Approximate values from a learned model.

Task: estimate the ML-r2SCAN meta-GGA result for Ca₃O(10-14) (R-3c).
Answer: work function 2.73 eV

Task: estimate the ML-r2SCAN with HSE06 band edges result for a sulfur substitutional on oxygen in LaCuO₂ (R-3m) (remark: further charges may be stable).
Answer: transition level above valence band (+1/0) 0.56 eV

Q: What does ML-HSE06 hybrid DFT give for ScMoSbO₆ (Pc)?
A: The predicted band gap is 1.93 eV.

Task: estimate the ML-r2SCAN+U result for TiNbO₄ (Imma).
Answer: electron effective mass 1.35 m_e